Surrogate-model predictions (not first-principles results):

[ML-r2SCAN+rVV10] ML PdSe2 supported on TiN(100): unrelaxed work of adhesion = 1.42 J m⁻²
[ML-r2SCAN+rVV10] ML MoSi2N4 supported on TiTe2: unrelaxed work of adhesion = 0.28 J m⁻²
[ML-r2SCAN+rVV10] ML MoSi2N4 supported on Hf(0001): unrelaxed work of adhesion = 0.38 J m⁻²
[ML-r2SCAN+rVV10] ML SnS supported on HfSiS: unrelaxed work of adhesion = 0.35 J m⁻²
[ML-r2SCAN+rVV10] ML SnSe supported on NiSi2(111): unrelaxed work of adhesion = 0.98 J m⁻²
[ML-r2SCAN+rVV10] ML ZrSe2 supported on Ti(0001): unrelaxed work of adhesion = 2.65 J m⁻²
[ML-r2SCAN+rVV10] ML PtSe2 supported on In(101): unrelaxed work of adhesion = 0.56 J m⁻²
[ML-r2SCAN+rVV10] monolayer SnS2 on ZrC(100): unrelaxed work of adhesion = 0.92 J m⁻²
[ML-r2SCAN+rVV10] monolayer α-In2Se3 (octahedral In down) on Al(100): unrelaxed work of adhesion = 4.03 J m⁻²
[ML-r2SCAN+rVV10] ML PdSe2 supported on Pt(111): unrelaxed work of adhesion = 1.78 J m⁻²
[ML-r2SCAN+rVV10] ML WSSe (S side down) supported on TaC(100): unrelaxed work of adhesion = 0.67 J m⁻²
[ML-r2SCAN+rVV10] ML α-In2Se3 (octahedral In down) supported on Pd(111): unrelaxed work of adhesion = 1.64 J m⁻²
[ML-r2SCAN+rVV10] ML SnSe2 supported on Zn(10-10): unrelaxed work of adhesion = 0.64 J m⁻²
[ML-r2SCAN+rVV10] monolayer h-BN on VS2: unrelaxed work of adhesion = 0.30 J m⁻²
[ML-r2SCAN+rVV10] ML WS2 supported on Mg(10-10): unrelaxed work of adhesion = 0.50 J m⁻²
[ML-r2SCAN+rVV10] monolayer HfS2 on Td-WTe2: unrelaxed work of adhesion = 0.25 J m⁻²
[ML-r2SCAN+rVV10] ML MoSSe (S side down) supported on Td-WTe2: unrelaxed work of adhesion = 0.28 J m⁻²
[ML-r2SCAN+rVV10] ML BiOBr supported on AuIn2(111): unrelaxed work of adhesion = 0.28 J m⁻²
[ML-r2SCAN+rVV10] ML MoTe2 supported on ZrTe2: unrelaxed work of adhesion = 0.27 J m⁻²
[ML-r2SCAN+rVV10] ML PbI2 supported on Bi(01-12): unrelaxed work of adhesion = 0.22 J m⁻²
[ML-r2SCAN+rVV10] ML PbI2 supported on Ta2Se: unrelaxed work of adhesion = 0.22 J m⁻²
[ML-r2SCAN+rVV10] ML BiOBr supported on WSi2(110): unrelaxed work of adhesion = 0.51 J m⁻²
[ML-r2SCAN+rVV10] monolayer GaTe on ZrSiSe: unrelaxed work of adhesion = 0.28 J m⁻²
[ML-r2SCAN+rVV10] ML PtS2 supported on PtTe: unrelaxed work of adhesion = 0.34 J m⁻²